# Estimates from a network trained on simulations for known or invented materials

amorphous Ta0.8La0.2O2.3 on InGaAs2 by ML-r²SCAN with hybrid band edges (remark: a learned potential made the glass; this method failed a lab check) → electron barrier 2.26 eV
4H-SiC/a-Be₂Nd₂O₅ interface by ML-r²SCAN with hybrid band edges (remark: a learned potential made the glass; this method failed a lab check; 4f levels left out) → electron barrier 0.65 eV
amorphous Sc0.8B0.2O1.5 on AlGaAs2 by ML-r²SCAN with hybrid band edges (remark: a learned potential made the glass; this method failed a lab check) → electron barrier 1.49 eV
amorphous Si0.8Hf0.2O2 on Ga2AsSb by ML-r²SCAN with hybrid band edges (remark: a learned potential made the glass; this method failed a lab check) → electron barrier 3.94 eV
single-layer WS₂/a-Pr₀.₈Zr₀.₂O₁.₆ interface by ML-r²SCAN with hybrid band edges (remark: a learned potential made the glass; this method failed a lab check; 4f levels left out) → electron barrier 3.21 eV
amorphous Be0.5Tb0.5O1.71N0.19 on 4H-SiC by ML-r²SCAN with hybrid band edges (remark: a learned potential made the glass; this method failed a lab check; 4f levels left out) → electron barrier 0.62 eV
InGaAs₂/a-GaO₁.₀₉N₀.₂₇ interface by ML-r²SCAN with hybrid band edges (remark: a learned potential made the glass; this method failed a lab check) → electron barrier 0.64 eV
amorphous Ca0.6Zr0.4O1.02N0.25 on In2AsP by ML-r²SCAN with hybrid band edges (remark: a learned potential made the glass; this method failed a lab check) → electron barrier 2.46 eV
GaP/a-Sc₀.₉Sr₀.₁O₁.₄₅ interface by ML-r²SCAN with hybrid band edges (remark: a learned potential made the glass; this method failed a lab check) → electron barrier 1.39 eV
amorphous Al0.5P0.5O0.6N0.6 on Si by ML-r²SCAN with hybrid band edges (remark: a learned potential made the glass; this method failed a lab check) → electron barrier 2.12 eV
4H-SiC/a-Al₀.₅Y₀.₅O₁.₀₉N₀.₂₇ interface by ML-r²SCAN with hybrid band edges (remark: a learned potential made the glass; this method failed a lab check) → electron barrier 0.45 eV
4H-SiC/a-Si₀.₈B₀.₂O₁.₉ interface by ML-r²SCAN with hybrid band edges (remark: a learned potential made the glass; this method failed a lab check) → electron barrier 3.29 eV
amorphous SiTiO4 on 4H-SiC by ML-r²SCAN with hybrid band edges (remark: a learned potential made the glass; this method failed a lab check) → electron barrier 0.63 eV
3C-SiC/a-Zr₀.₉Al₀.₁O₁.₉₅ interface by ML-r²SCAN with hybrid band edges (remark: a learned potential made the glass; this method failed a lab check) → electron barrier 2.00 eV
4H-SiC/a-Ti₀.₈Hf₀.₂O₂ interface by ML-r²SCAN with hybrid band edges (remark: a learned potential made the glass; this method failed a lab check) → electron barrier -0.30 eV
amorphous Zn0.6Ho0.4O1.2 on 4H-SiC by ML-r²SCAN with hybrid band edges (remark: a learned potential made the glass; this method failed a lab check; 4f levels left out) → electron barrier -1.12 eV
4H-SiC/a-Hf₀.₆Sc₀.₄O₁.₅₄N₀.₁₇ interface by ML-r²SCAN with hybrid band edges (remark: a learned potential made the glass; this method failed a lab check) → electron barrier 0.52 eV
4H-SiC/a-Zr₀.₈Ta₀.₂O₂.₁ interface by ML-r²SCAN with hybrid band edges (remark: a learned potential made the glass; this method failed a lab check) → electron barrier 0.30 eV
amorphous Ge0.6Hf0.4S1.45N0.36 on GaN by ML-r²SCAN with hybrid band edges (remark: a learned potential made the glass; this method failed a lab check) → electron barrier 1.09 eV
GaN/a-Si₀.₉B₀.₁O₁.₁₉N₀.₅₁ interface by ML-r²SCAN with hybrid band edges (remark: a learned potential made the glass; this method failed a lab check) → electron barrier 3.55 eV
amorphous Ga0.9Si0.1O1.33N0.15 on Ge by ML-r²SCAN with hybrid band edges (remark: a learned potential made the glass; this method failed a lab check) → electron barrier 0.57 eV
single-layer MoS₂/a-Sm₀.₉Ta₀.₁O₁.₆ interface by ML-r²SCAN with hybrid band edges (remark: a learned potential made the glass; this method failed a lab check; 4f levels left out) → electron barrier 3.31 eV
amorphous La0.9Dy0.1O1.5 on Ga2AsP by ML-r²SCAN with hybrid band edges (remark: a learned potential made the glass; this method failed a lab check; 4f levels left out) → electron barrier 1.48 eV
4H-SiC/a-Ta₀.₉B₀.₁O₂.₄ interface by ML-r²SCAN with hybrid band edges (remark: a learned potential made the glass; this method failed a lab check) → electron barrier 0.37 eV
GaN/a-B₀.₆Tm₀.₄O₁.₅ interface by ML-r²SCAN with hybrid band edges (remark: a learned potential made the glass; this method failed a lab check; 4f levels left out) → electron barrier 3.15 eV
SiGe/a-Ta₂O₅ interface by ML-r²SCAN with hybrid band edges (remark: a learned potential made the glass; this method failed a lab check) → electron barrier 0.94 eV
amorphous PbO2 on In2AsP by ML-r²SCAN with hybrid band edges (remark: a learned potential made the glass; this method failed a lab check) → electron barrier 1.16 eV
4H-SiC/a-P₂Ti₂O₉ interface by ML-r²SCAN with hybrid band edges (remark: a learned potential made the glass; this method failed a lab check) → electron barrier 0.88 eV
AlGaAs₂/a-MgO interface by ML-r²SCAN with hybrid band edges (remark: a learned potential made the glass; this method failed a lab check) → electron barrier 0.79 eV
4H-SiC/a-Ga₀.₆Ge₀.₄O₁.₇ interface by ML-r²SCAN with hybrid band edges (remark: a learned potential made the glass; this method failed a lab check) → electron barrier -0.64 eV
GaN/a-Al₀.₉Dy₀.₁O₁.₅ interface by ML-r²SCAN with hybrid band edges (remark: a learned potential made the glass; this method failed a lab check; 4f levels left out) → electron barrier 2.45 eV
4H-SiC/a-Zr₀.₈Sm₀.₂O₁.₉ interface by ML-r²SCAN with hybrid band edges (remark: a learned potential made the glass; this method failed a lab check; 4f levels left out) → electron barrier 0.27 eV